Estimated by a model fitted to DFT

Compound; Symmetry; Case; Theory; Remark; Result
monoclinic zirconium oxide; P21/c, no. 14; Si(O)–La(Zr) complex; ML-predicted hybrid DFT (HSE06); shallow levels aren't counted; (0/+) CTL above the VBM 3.12 eV
cubic boron monoarsenide (BAs); F-43m, no. 216; vacancy-mediated Be diffusion on the B sublattice, zinc-blende, doubly positive; estimated hybrid DFT (HSE06); -; migration barrier 3.11 eV